Estimated by a model fitted to DFT

Hf$_{\mathrm{i}}$ diffusion in θ-Al$_{2}$O$_{3}$ (q = +1) was studied in estimated DFT (r2SCAN), where its migration barrier equals 1.55 eV.
Within ML-hybrid DFT (HSE06), Mn$_{\mathrm{i}}$ diffusion in rutile GeO$_{2}$ (q = +2) is found to have a migration barrier of 0.51 eV.
Te on O's site next to interstitial F in rutile TiO2 [P42/mnm] was studied in surrogate hybrid DFT (HSE06), where its binding energy E$_{b}$ (Fermi level in the middle of the gap, positive means attraction) equals 0.31 eV.
The (La$_{\mathrm{Zr}}$–Ge$_{\mathrm{Zr}}$) defect complex in HfZrO$_{4}$ [Pc] (ordered arrangement of the alloy atoms) was studied in surrogate hybrid DFT (HSE06), where its binding energy E$_{b}$ (Ge$_{\mathrm{Zr}}$′′ + La$_{\mathrm{Zr}}$′ -> (Ge$_{\mathrm{Zr}}$–La$_{\mathrm{Zr}}$)′′′, positive means attraction) equals -0.05 eV.
Within surrogate hybrid DFT (HSE06), vanadium migration by the interstitial mechanism in Si2N2O [Cmc21] (orthorhombic, charge +1) is found to have a migration barrier of 0.51 eV.
Within estimated hybrid DFT (HSE06), I on As's site next to interstitial Li in zinc-blende GaAs [F-43m] is found to have a binding energy E$_{b}$ (I$_{\mathrm{As}}^{••}$ + Li$_{\mathrm{i}}^{•}$ -> (I$_{\mathrm{As}}$–Li$_{\mathrm{i}}$)$^{•••}$, positive means attraction) of -0.63 eV.
Within ML-predicted hybrid DFT (HSE06), the (V$_{\mathrm{C}}$–B$_{\mathrm{C}}$) defect complex in diamond (C) is found to have a binding energy E$_{b}$ (Fermi level in the middle of the gap, positive means attraction) of 1.92 eV.
The (H$_{\mathrm{i}}$–Te$_{\mathrm{O}}$) defect complex in m-HfO$_{2}$ was studied in surrogate hybrid DFT (HSE06) (remark: shallow levels aren't counted), where its transition level ε(-/+) measured from the VBM equals 4.03 eV.
Within ML-predicted hybrid DFT (HSE06), the (Na$_{\mathrm{W}}$–Be$_{\mathrm{W}}$) defect complex in 2H-WSe$_{2}$ is found to have a binding energy E$_{b}$ (Be$_{\mathrm{W}}$′ + Na$_{\mathrm{W}}^{×}$ -> (Be$_{\mathrm{W}}$–Na$_{\mathrm{W}}$)′, positive means attraction) of 1.91 eV.
The (V$_{\mathrm{Sb}}$–Sc$_{\mathrm{Ga}}$) defect complex in GaSb was studied in ML-estimated hybrid DFT (HSE06) (remark: shallow levels aren't counted), where its transition level ε(-/+) measured from the VBM equals 0.32 eV.
Within ML-estimated hybrid DFT (HSE06), B on Al's site next to interstitial Fe in wurtzite AlN [P63mc] (remark: shallow levels aren't counted) is found to have a transition level ε(+/2+) measured from the VBM of 1.71 eV.
Re on Ga's site next to interstitial O in beta-Ga2O3 [C2/m] was studied in ML-hybrid DFT (HSE06) (remark: shallow levels aren't counted), where its transition level ε(-/0) measured from the VBM equals 3.48 eV.
Within ML-predicted hybrid DFT (HSE06), the (Ni$_{\mathrm{i}}$–V$_{\mathrm{Sr}}$) defect complex in antiferrodistortive SrTiO$_{3}$ (remark: shallow levels aren't counted) is found to have a transition level ε(-/0) measured down from the CBM of 1.47 eV.
Be on In's site next to interstitial O in bixbyite In2O3 [Ia-3] was studied in ML-predicted hybrid DFT (HSE06) (remark: shallow levels aren't counted), where its transition level ε(+/2+) measured from the VBM equals 0.49 eV.
Within ML-hybrid DFT (HSE06), S on O's site next to interstitial C in wurtzite ZnO [P63mc] is found to have a binding energy E$_{b}$ (Fermi level at the conduction band minimum, positive means attraction) of 0.01 eV.
The (N$_{\mathrm{i}}$–I$_{\mathrm{N}}$) defect complex in GaN was studied in ML-hybrid DFT (HSE06), where its binding energy E$_{b}$ (I$_{\mathrm{N}}^{••}$ + N$_{\mathrm{i}}^{×}$ -> (I$_{\mathrm{N}}$–N$_{\mathrm{i}}$)$^{••}$, positive means attraction) equals -0.71 eV.